Surrogate-model predictions

ML-predicted r²SCAN+rVV10 run on R3m KBrO3(11-20) on I-42d AgGaS2(110) finished: work of separation = 0.46 J/m²
ML-predicted r²SCAN+rVV10 run on Mg (0001)/KMgF3 (110) (remark: this method failed a lab check: a work of adhesion's change between two substrates) finished: work of separation = 0.53 J/m²
ML-predicted r²SCAN+rVV10 run on film of HfSi (210) [Pnma] on NdAlO3 (01-12) [R-3c] (remark: this method failed a lab check: work of separation) finished: work of separation = 1.65 J/m²
ML-predicted r²SCAN+rVV10 run on film of PbTiO3 (100) [P4mm] on IrAs3 (100) [Im-3] finished: work of separation = 0.61 J/m²
ML-predicted r²SCAN+rVV10 run on film of Fe3Al2Si4 (010) [Cmcm] on Cu2SiS3 (010) [Cc] (remark: this method failed a lab check: work of separation) finished: work of separation = 1.88 J/m²
ML-predicted r²SCAN+rVV10 run on film of Mg (10-11) [P6_3/mmc] on TiB2 (0001) [P6/mmm] finished: work of separation = 3.33 J/m²
ML-predicted r²SCAN+rVV10 run on film of ZrB12 (110) [Fm-3m] on Cu (110) [Fm-3m] finished: work of separation = 4 J/m²
ML-predicted r²SCAN+rVV10 run on film of PbBrF (001) [P4/nmm] on HfO2 (10-1) [P2_1/c] finished: work of separation = 0.52 J/m²
ML-predicted r²SCAN+rVV10 run on film of PtGe2 (110) [Pnnm] on TlBiS2 (10-14) [R-3m] (remark: this method failed a lab check: work of separation) finished: work of separation = 0.75 J/m²
ML-predicted r²SCAN+rVV10 run on film of TaN (100) [Fm-3m] on BaTe (100) [Fm-3m] (remark: this method failed a lab check: work of separation) finished: work of separation = 0.77 J/m²
ML-predicted r²SCAN+rVV10 run on film of MoP (10-10) [P-6m2] on BeO (11-20) [P6_3mc] (remark: this method failed a lab check: work of separation) finished: work of separation = 0.46 J/m²
ML-predicted r²SCAN+rVV10 run on film of B6P (10-11) [R-3m] on Mg2V2O7 (001) [P-1] finished: work of separation = 2.11 J/m²